Estimated by a model fitted to DFT

α-quartz silicon dioxide (P3$_{2}$21, #154), diffusion of O-site C via O vacancies, 2+ charge state
functional: ML-estimated r²SCAN
migration barrier: 3.73 eV

ordered zinc-blende InGaAs$_{2}$ (P$\bar{4}$m2, #115), interstitial Ti (Ti$_\text{i}$) diffusion, neutral charge state
functional: ML-r²SCAN
migration barrier: 0.9 eV